Estimates from a network trained on simulations for known or invented materials (not first-principles results):

1. LaNi2Cu2Al in Cmmm, #65: ML-r2SCAN meta-GGA G 50 GPa